According to ML-r²SCAN, ScTi4Co5 in P4/mmm has an elastic stiffness constant C13 of 86 GPa.
At the ML-r²SCAN level, SrCo2Ga9 in I4/mmm shows an elastic stiffness constant C13 of 49 GPa.
According to ML-r²SCAN+rVV10, Ga2SiNiO6 in I4/mcm has an elastic stiffness constant C13 of 126 GPa.
At the ML-r²SCAN level, La3RhZn in Cmcm shows an elastic stiffness constant C13 of 34 GPa.
According to ML-r²SCAN+U, Mn3Cr2Si(PO4)6 in P1 has an elastic stiffness constant C13 of 98 GPa.
According to ML-r²SCAN, Ca2Hg4C2O5 in P1 has an elastic stiffness constant C13 of 27 GPa.
According to ML-r²SCAN+U, Zn2CrV3O8 in R-3 has an elastic stiffness constant C13 of 136 GPa.
At the ML-r²SCAN level, Ti4NbN5 in C2/m shows an elastic stiffness constant C13 of 180 GPa.
According to ML-r²SCAN, Ra3Mo2WO12 in P21 has an elastic stiffness constant C13 of 39 GPa.
At the ML-r²SCAN level, Ca2Pd7InP3 in I-4m2 shows an elastic stiffness constant C13 of 107 GPa.
At the ML-r²SCAN+rVV10 level, C5H5ClZrN3O2 in P21/c shows an elastic stiffness constant C13 of 14 GPa.
According to ML-r²SCAN+rVV10, Sm3TiSb5 in P6_3/mcm has an elastic stiffness constant C13 of 44 GPa.
According to ML-r²SCAN, La2IrMg in P21/m has an elastic stiffness constant C13 of 33 GPa.
At the ML-r²SCAN level, ScPd4Au in Cmmm shows an elastic stiffness constant C13 of 131 GPa.
According to ML-r²SCAN, Ca4PrO(BO3)3 in Cm has an elastic stiffness constant C13 of 79 GPa.
According to ML-r²SCAN, CrPd9Zn2 in P4/mmm has an elastic stiffness constant C13 of 152 GPa.